amorphous SiO2/HfO2 with an oxide layer of U, at 10.9×10¹⁴ cations/cm² by ML-DFT (r2SCAN) (remark: a learned potential made the glass; this method failed a lab check; the HfO2 is largely crystalline) => gate threshold voltage shift -0.257 V
a-SiO$_2$/a-HfO$_2$ interface with P–Ti oxide interlayer (cation ratio 50:50) by ML-DFT (r2SCAN) (remark: a learned potential made the glass; this method failed a lab check; the HfO2 is largely crystalline) => gate threshold voltage shift -0.310 V
a-SiO$_2$/a-HfO$_2$ interface with Pb–Tm oxide interlayer (cation ratio 50:50) by ML-DFT (r2SCAN) (remark: a learned potential made the glass; this method failed a lab check; the HfO2 is largely crystalline) => gate threshold voltage shift -0.615 V
a-SiO$_2$/a-HfO$_2$ interface with Nd–Mg oxide interlayer (cation ratio 50:50) by ML-DFT (r2SCAN) (remark: a learned potential made the glass; this method failed a lab check; the HfO2 is largely crystalline) => gate threshold voltage shift -0.487 V